Estimates for ideal, clean interfaces

compound & theory & remark & work of separation [J/m²] \\
\hline
Ti(0001) coating on VN(001) (rock salt type) & surrogate r2SCAN+rVV10 & this method has passed no lab check, and failed one on pairs that react & 3.91 \\
Cu$_3$Sn(100)/MoC(10-10) & surrogate r2SCAN+rVV10 & - & 3.06 \\
TiAl(110)/Ac(100) & surrogate r2SCAN+rVV10 & - & 1.97 \\
Bi(0001)/Nb$_3$B$_2$(111) & surrogate r2SCAN+rVV10 & - & 2.08 \\
V$_3$S(101)/HoHg(111) & surrogate r2SCAN+rVV10 & - & 2.76 \\
LaSe(100)/Mg$_2$Si(110) & surrogate r2SCAN+rVV10 & this method failed a lab check: work of separation & 1.18 \\
TaB$_2$(10-11)/TiW(111) [bcc (111)] & surrogate r2SCAN+rVV10 & - & 4.1 \\
ZnF$_2$(100)/KO(111) & surrogate r2SCAN+rVV10 & - & 0.51 \\
LiPb(10-11)/RbCaF$_3$(100) & surrogate r2SCAN+rVV10 & this method failed a lab check: work of separation & 0.76 \\
Pnma PrScO3(001) on F-43m CdS(110) & surrogate r2SCAN+rVV10 & - & 1.2 \\
Co$_2$FeAl(100)/BaNbO$_3$(110) & surrogate r2SCAN+rVV10 & - & 1.81 \\
I4/m Nb5Se4(100) on P42/nmc ZrO2(101) & surrogate r2SCAN+rVV10 & this method failed a lab check: work of separation & 0.57 \\
Al(110)/Au(111) & surrogate r2SCAN+rVV10 & - & 2.52 \\
Ni(111)/NiAs(10-10) & surrogate r2SCAN+rVV10 & - & 2.84 \\
YPt$_3$(100)/NbIr$_3$(111) & surrogate r2SCAN+rVV10 & - & 4.6 \\
LiCl(100)/Rb$_2$TeCl$_6$(100) & surrogate r2SCAN+rVV10 & - & 0.19 \\
TiO$_2$(101) (P4$_2$/mnm)/tetragonal HfO$_2$(001) & surrogate r2SCAN+rVV10 & - & 1.87 \\
P63/mmc Ti(10-10) on P42/mnm CrO2(110) & surrogate r2SCAN+rVV10 & - & 6.08 \\
HgF$_2$(110)/CoF$_2$(110) & surrogate r2SCAN+rVV10 & - & 0.78 \\
P63/m Ti3Se4(10-10) on P4/mbm Hf3Si2(110) & surrogate r2SCAN+rVV10 & - & 2.86 \\
I4/mmm Li2CN2(101) on Pmn21 Cu2MgSiSe4(010) & surrogate r2SCAN+rVV10 & - & 0.3 \\
P63/m Nb3S4(10-10) on P4/nmm BaHCl(001) & surrogate r2SCAN+rVV10 & this method failed a lab check: work of separation & 0.58 \\
cubic CuI(110)/BaMg$_2$Sb$_2$(0001) & surrogate r2SCAN+rVV10 & - & 0.53 \\
Ni(111) coating on WC-terminated W$_2$C(110) (ζ-Fe2N type) & surrogate r2SCAN+rVV10 & this method has passed no lab check, and failed one on pairs that react & 4.15 \\